These calculated values have been blurred a little, so none is exact.

With the approximate r2SCAN+rVV10 with HSE06 band edges functional, the electron barrier from the lower sheet into the upper for a vertical In2Se3-tet/ZrS3 heterostructure of monolayers works out to 0.45 eV.
In the approximate r²SCAN description of a C_Si-H_i pair in zinc-blende SiGe (ordered alloy structure) (remark: C_Si–H_i(+1) can rearrange into a lower defect; C_Si–H_i can rearrange into a lower defect; C_Si(0) can rearrange into a lower defect), the binding energy (positive if they attract) (C_Si(0) + H_i(+1) → C_Si–H_i(+1)) is about 0.56 eV.
If you need the shift of the electron barrier for B for Si in the film (site 4, with 3 Ti, 2 Ge and 2 Si as neighbours) at a contact of amorphous Ti0.50(Si,Ge)0.50 on Si0.5Ge0.5, sample 4, approximate r2SCAN (Ansatz, on VASP's structure) gives about -0.2 eV.
Question: For Ba2NF(10-14) on a Mg2NF(001) substrate, what is the valence offset (film less substrate) in approximate r2SCAN+rVV10 with HSE06 band edges? Answer: about 0.3 eV.
The entry for a Cl_O-Sr_Zr pair in baddeleyite (zirconium dioxide) records the approximate HSE06 binding energy (positive if they attract) (Fermi level at the conduction band's bottom) as about 0.81 eV.
Applied to a Cd_In-Si_In pair in cubic indium phosphide (F-43m), approximate r²SCAN gives the binding energy (positive if they attract) (Cd_In(-1) + Si_In(+1) → Cd_In–Si_In(0)) as about 0.38 eV.
Property: binding energy (positive if they attract) (between neutral defects); system: a Ga_Zn-Hf_In pair in IGZO (P2/m, ordered alloy structure); approximate HSE06 value: -0.4 eV.
The approximate r²SCAN functional places the lowest energy found relative to the nearest pair (charge -3, 4.63 Å apart) for a C_O-Ga_Zr pair in monoclinic zirconium dioxide (P2_1/c) at 0.37 eV.
When a Si_Hf-V_Zr pair in HZO (Pc, ordered alloy structure) (remark: Si_Hf–v_Zr(0) can rearrange into a lower defect; the host may rearrange around Si_Hf–v_Zr(0); Si_Hf–v_Zr can rearrange into a lower defect; v_Zr(0) can rearrange into a lower defect; the host may rearrange around v_Zr(0); v_Zr can rearrange into a lower defect) is treated with approximate HSE06, the binding energy (positive if they attract) (between neutral defects) is 1.02 eV.
The short answer is that the approximate r²SCAN binding energy (positive if they attract) (C_O(+2) + Sn_Hf(0) → C_O–Sn_Hf(+2)) for a C_O-Sn_Hf pair in monoclinic hafnia (P2_1/c) is 1.1 eV.
According to approximate HSE06, the migration barrier (within the (1 0 0) plane) for migration of the F_O–V_O pair in hafnia (P2_1/c, monoclinic, +1 charge state) equals 3.02 eV.
The approximate HSE06 value of the transition level above valence band (-1/-2) for an Al_Ge-In_Ge pair in germanium-I is 0.22 eV.
The table lists the approximate PBE0 transition level above valence band (0/-1) for Lu on Hf's site next to Zr on Hf's site in monoclinic HfO2 (P21/c) as 0.98 eV.
Evaluating the binding energy (positive if they attract) (Fermi level at the valence band's top) for an As_Si-As_Si pair in zinc-blende SiGe (ordered alloy structure) (remark: As_Si–As_Si(+2) can rearrange into a lower defect; As_Si–As_Si can rearrange into a lower defect) with approximate HSE06 gives -0.34 eV.
According to approximate r2SCAN (VASP, on a learned potential's structure, coarse mesh), the segregation energy per defect for a Σ13(510) Mo grain boundary with B at interstitial site 1 equals about -4.1 eV.
